{"compound": "VPt₂/ZnO(10-10) interface", "method": "ML-DFT-r2SCAN", "interfacial energy [J/m²]": 1.32}
{"compound": "Y7Ni8AlF40", "space_group": "P-3m1", "method": "ML-r2SCAN+U and HSE06", "low-frequency dielectric constant": 6.30}
{"compound": "Nd3Pt3Al8", "space_group": "Immm", "system": "(130) surface", "method": "ML-DFT-r2SCAN", "specific surface energy [J/m²]": 1.40}
{"compound": "amorphous B₀.₉₄Y₀.₀₆O₀.₆₄₄N₀.₅₇₁", "method": "ML-r2SCAN+rVV10", "remark": "a learned potential made the glass", "formation energy per atom [eV atom⁻¹]": -1.78}